Neural-network predictions for known or invented materials

Crystal & Space group & Case & Functional & Specific surface energy [J/m^2] \\
\hline
ThAl$_6$ intermetallic & R-3, No. 148 & (11-20) surface & ML-r2SCAN meta-GGA & 1.02 \\
Ba$_3$SrTa$_2$O$_9$ (barium strontium tantalum oxide) & P-3m1, No. 164 & (01-12) surface & ML-r2SCAN meta-GGA & 0.81 \\
Ag$_2$PbAlO$_4$ (silver lead aluminum oxide) & P2$_1$/c, No. 14 & (013) surface & ML-r2SCAN meta-GGA & 0.69 \\
ScPd2Ga & Pmmn & (021) surface & ML-r2SCAN meta-GGA & 1.43 \\
La$_2$Ir$_2$Sn intermetallic & C2/c, No. 15 & (11-1) surface & ML-r2SCAN meta-GGA & 0.99 \\
C$_{15}$H$_{18}$N$_2$O$_4$(100) surface & P-1, No. 2 & - & ML-r²SCAN+rVV10 & 0.13 \\
Ti$_6$FeSb$_2$ (titanium iron antimonide) & P-62m, No. 189 & (21-31) surface & ML-rev-vdW-DF2 & 1.83 \\
SrY4Cr2Ge3S16 & P-1 & (10-2) surface & ML-r2SCAN meta-GGA & 0.54 \\
CaRh$_2$PdC (calcium rhodium palladium carbide) & P4/mmm, No. 123 & (111) surface & ML-r2SCAN meta-GGA & 1.56 \\
C$_{12}$H$_{26}$S$_2$(001) surface & P-1, No. 2 & - & ML-r²SCAN+rVV10 & 0.11 \\
SnWO$_3$ (tin tungsten oxide) & P4/nmm, No. 129 & (114) surface & ML-r²SCAN+rVV10 & 0.71 \\
As2 Ba2 Mn1 O2 Zn2(103) surface & I4/mmm, No. 139 & - & ML-r2SCAN meta-GGA & 0.64 \\
BeTaCo & Imma & (103) surface & ML-r2SCAN meta-GGA & 2.88 \\
Ba$_2$MnGaSe$_5$ (barium manganese gallium selenide) & Cmc2$_1$, No. 36 & (010) surface & ML-r²SCAN+rVV10 & 0.46 \\
Cs3 H1 O8 S2(100) surface & P2$_1$/m, No. 11 & - & ML-r2SCAN meta-GGA & 0.19 \\
C$_{11}$H$_{13}$CuN$_5$O$_4$(110) surface & P-1, No. 2 & - & ML-r²SCAN+rVV10 & 0.18 \\